* amorphous Si86Pb14 oxide: ML-r2SCAN with HSE06's shift (remark: a learned potential made the glass; this method failed a lab check) predicted Tauc band gap 5.2 eV
* amorphous 85Nb2O5·7Ta2O5·8Al2O3: ML-r2SCAN with HSE06's shift (remark: a learned potential made the glass; this method failed a lab check) predicted Tauc band gap 4.2 eV
* amorphous Al0.65Si0.35O1.368N0.204: ML-r2SCAN with HSE06's shift (remark: a learned potential made the glass; this method failed a lab check) predicted Tauc band gap 5.6 eV
* amorphous 57.1SiO2·28.6Al2O3·14.3B2O3: ML-r2SCAN with HSE06's shift (remark: a learned potential made the glass; this method failed a lab check) predicted Tauc band gap 6.7 eV
* amorphous Hf55Si41Al4 oxide: ML-r2SCAN with HSE06's shift (remark: a learned potential made the glass; this method failed a lab check) predicted Tauc band gap 5.9 eV
* amorphous B44La33Al23 oxide: ML-r2SCAN with HSE06's shift (remark: a learned potential made the glass; this method failed a lab check) predicted Tauc band gap 6.3 eV
* amorphous Si77Zr15B8 oxide: ML-r2SCAN with HSE06's shift (remark: a learned potential made the glass; this method failed a lab check) predicted Tauc band gap 6.1 eV
* amorphous 69Al2O3·31Nb2O5: ML-r2SCAN with HSE06's shift (remark: a learned potential made the glass; this method failed a lab check) predicted Tauc band gap 4.4 eV
* amorphous 37Al2O3·42.5GeO2·20.5ZrO2: ML-r2SCAN with HSE06's shift (remark: a learned potential made the glass; this method failed a lab check) predicted Tauc band gap 5.1 eV
* amorphous Zn45Sn26In19W10 oxide: ML-r2SCAN with HSE06's shift (remark: a learned potential made the glass; this method failed a lab check) predicted Tauc band gap 2.9 eV
* amorphous Ti10Se90: ML-r2SCAN with HSE06's shift (remark: a learned potential made the glass; this method failed a lab check) predicted Tauc band gap 1.4 eV
* amorphous Ge40Se45S15: ML-r2SCAN with HSE06's shift (remark: a learned potential made the glass; this method failed a lab check) predicted Tauc band gap 1.4 eV
* amorphous 81Ta2O5·9.5Y2O3·9.5SrO: ML-r2SCAN with HSE06's shift (remark: a learned potential made the glass; this method failed a lab check) predicted Tauc band gap 4.7 eV
* amorphous Sc0.82Si0.18O0.746N0.563: ML-r2SCAN with HSE06's shift (remark: a learned potential made the glass; this method failed a lab check) predicted Tauc band gap 3.7 eV
* amorphous Ta43Co30Si27 oxide: ML-r2SCAN with HSE06's shift (remark: a learned potential made the glass; this method failed a lab check) predicted Tauc band gap 4.6 eV
* amorphous Hf65Mg35 oxide: ML-r2SCAN with HSE06's shift (remark: a learned potential made the glass; this method failed a lab check) predicted Tauc band gap 5.6 eV